Q: What does ML-r2SCAN+rVV10 give for an Os(0001) coating on Al-terminated AlB2(0001) (remark: this method failed a lab check)?
A: The work of separation is 4.27 J m-2.

Task: estimate the ML-HSE06 result for tetragonal BaAl2Te4 [I4/m].
Answer: predicted electronic band gap 2.38 eV

Q: What does ML-r2SCAN+rVV10 give for a neutral Ca vacancy in Ca5Se4S [Immm] (Ca-rich)?
A: The defect formation energy is 7.01 eV.

Q: What does ML-HSE06 give for KLaH3BP2O10 [C2/c]?
A: The electronic dielectric constant is 2.57.

Task: estimate the ML-HSE06 on a learned potential's paths result for H migration by the interstitial mechanism in Ba2H2NiO2Se2 [I4/mmm] (charge: 1, path: the easiest).
Answer: migration barrier 0.34 eV

Task: estimate the ML-r2SCAN+rVV10 result for the PdTe2–1L PtTe2 interface.
Answer: W_ad (unrelaxed) 0.43 J m-2

Q: What does ML-r2SCAN+rVV10 give for hexagonal TaSi2(0001)/orthorhombic NiSb2(101) (remark: this method failed a lab check)?
A: The work of separation is 2.09 J m-2.

Task: estimate the ML-r2SCAN with HSE06 band edges result for a V_Li center in monoclinic Li2Al2Se3S [C2] (in the growth limit that most favours this defect) (remark: further charges may be stable).
Answer: E_form (E_F at midgap) 0.22 eV

Task: estimate the ML-r2SCAN+rVV10 result for double-layer NbTe3 (remark: this method failed a lab check).
Answer: work of separation 0.409 J m-2

Task: estimate the ML-r2SCAN with hybrid band edges result for the Tm2O3/GaP heterojunction (remark: a learned potential made the glass; this method failed a lab check; 4f levels left out).
Answer: ΔE_c (Tm2O3 minus GaP) 1.21 eV

Task: estimate the ML-r2SCAN result for tetragonal Y2O2S [I4/mmm].
Answer: rigidity modulus 42.9 GPa

Task: estimate the ML-HSE06 result for a F_i center in monoclinic SrAlF5 [P21/c] (remark: further charges may be stable).
Answer: acceptor ionization energy (0/-1) 2.51 eV

Q: What does an ML model of a learned potential give for glassy silicon aluminum oxide (Si0.87Al0.13O1.935)?
A: The specific mass is 2.22 g/cm³.

Task: estimate the ML-r2SCAN+U and HSE06 result for rhombohedral Ac2ZnCoO6 [R-3].
Answer: static dielectric constant ε_0 25.1

Q: What does ML-r2SCAN give for dilute-limit Ca incorporation in face-centered cubic Pt?
A: The solution energy relative to the elemental solute is -2.30 eV.

Q: What does ML-r2SCAN and r2SCAN+rVV10 give for orthorhombic La2CuAsS5 [Cmc21]?
A: The static dielectric constant ε_0 is 34.8.

Task: estimate the ML-r2SCAN+rVV10 with HSE06 band edges result for a Fe(110) coating on LaScO3(100).
Answer: Schottky barrier to the conduction band 1.88 eV

Q: What does ML-r2SCAN give for GaAs(001) with a Pd2Si overlayer?
A: The interfacial energy γ is 1.05 J m-2.

Q: What does ML-r2SCAN give for melt-quenched amorphous Ni-Al (32 at.% Al, balance Ni) (remark: a learned potential made the glass)?
A: The ΔE_f is -0.34 eV per atom.

Q: What does ML-r2SCAN+rVV10 with HSE06 band edges give for a monoclinic MoO2(010) contact to monoclinic SrGa4O7(110) (remark: this method failed a lab check)?
A: The Schottky barrier to the conduction band is 1.34 eV.

Task: estimate the ML-r2SCAN and HSE06 result for orthorhombic MgAlSbTe [Pca21].
Answer: static dielectric constant ε_0 9.2

Task: estimate the ML-r2SCAN result for monoclinic Nb5Ru4B [Pm].
Answer: rigidity modulus 86 GPa

Q: What does ML-r2SCAN+rVV10 give for amorphous Sb66Ba34 oxide (remark: a learned potential made the glass)?
A: The ΔE_f is -2.00 eV per atom.

Task: estimate the ML-r2SCAN result for a neutral V_La center in cubic LaCoNi2 [Pm-3m] (La-rich limit).
Answer: defect formation energy 1.78 eV

Task: estimate the ML-r2SCAN result for dilute-limit Si incorporation in cubic Al [Fm-3m].
Answer: solution energy relative to the elemental solute 0.66 eV

Task: estimate the ML-r2SCAN result for the (110) face of orthorhombic Ca2MgSnS4 [Pmn21] (from the bulk band edges).
Answer: ionization potential (IP) 4.56 eV

Q: What does ML-r2SCAN and r2SCAN+rVV10 give for Al2Te2S [Imm2]?
A: The static dielectric constant ε_0 is 8.7.

Q: What does ML-r2SCAN give for YIn on AlP(110)?
A: The interfacial energy γ is -0.36 J m-2.

Task: estimate the ML-RPBE result for the (111) surface of AuNi4Ge [F-43m].
Answer: ΔE_ads(OH) at the RPBE level 0.26 eV

Task: estimate the ML-r2SCAN result for (W,Zr)O_x-inserted amorphous SiO2/HfO2 (inserted cations: 50% W, 50% Zr) (remark: a learned potential made the glass; this method failed a lab check; the HfO2 is largely crystalline).
Answer: shift in threshold voltage -0.150 V

Q: What does ML-r2SCAN with HSE06 band edges give for VP on Ge(001) (remark: this method failed a lab check)?
A: The Schottky barrier to the conduction band is 0.64 eV.

Q: What does ML-r2SCAN and r2SCAN+rVV10 give for monoclinic RbSr9UAgSe9S3 [Cc]?
A: The static dielectric constant ε_0 is 12.0.